ML-DFT-r2SCAN gives amorphous Ti68Zr32 (remark: a learned potential made the glass; the modulus is about 15% above a fully relaxed glass's) a Young's modulus of 75 GPa.
ML-DFT-r2SCAN gives Fe61Co32B7 glass (remark: a learned potential made the glass; the modulus is about 15% above a fully relaxed glass's) a Young's modulus of 157 GPa.
ML-DFT-r2SCAN predicts that amorphous Fe58Ga15B15Mo12 (remark: a learned potential made the glass; the modulus is about 15% above a fully relaxed glass's) has a Young's modulus of 148 GPa.
ML-r²SCAN+rVV10 predicts that 53TiO2-32GeO2-15MgO glass (mol%) (remark: a learned potential made the glass) has a Young's modulus of 99 GPa.
ML-r²SCAN+rVV10 gives amorphous Ge74Fe21Si5 oxide (remark: a learned potential made the glass) a Young's modulus of 47.4 GPa.
ML-r²SCAN+rVV10 predicts that amorphous Si82Ge18 oxide (remark: a learned potential made the glass) has a Young's modulus of 64 GPa.
ML-DFT-r2SCAN predicts that Ga43Fe34B12Si11 glass (remark: a learned potential made the glass; the modulus is about 15% above a fully relaxed glass's) has a Young's modulus of 117 GPa.
ML-DFT-r2SCAN gives W40B48Zr12 glass (remark: a learned potential made the glass; the modulus is about 15% above a fully relaxed glass's) a Young's modulus of 277 GPa.
ML-r²SCAN+rVV10 predicts that 74.1Nb2O5-21.4SiO2-4.5Al2O3 glass (mol%) (remark: a learned potential made the glass) has a Young's modulus of 64 GPa.
ML-r²SCAN+rVV10 predicts that Sb13As4Te51Se32 glass (remark: a learned potential made the glass) has a Young's modulus of 18.7 GPa.
ML-r²SCAN+rVV10 gives amorphous As47Si13Te40 (remark: a learned potential made the glass) a Young's modulus of 21.0 GPa.
ML-DFT-r2SCAN gives Fe61Nb16B10Bi13 glass (remark: a learned potential made the glass; the modulus is about 15% above a fully relaxed glass's) a Young's modulus of 100 GPa.
ML-DFT-r2SCAN predicts that Co59Ta35N6 glass (remark: a learned potential made the glass; the modulus is about 15% above a fully relaxed glass's) has a Young's modulus of 172 GPa.
ML-r²SCAN+rVV10 gives amorphous Hf64Al29Zr7 oxynitride with 77% N (remark: a learned potential made the glass) a Young's modulus of 174 GPa.
ML-r²SCAN+rVV10 predicts that amorphous La73H27 at 2.001 g/cm³ (remark: a learned potential made the glass) has a Young's modulus of 34.9 GPa.
ML-r²SCAN+rVV10 predicts that amorphous Hf73Ta16Al11 oxide (remark: a learned potential made the glass) has a Young's modulus of 143 GPa.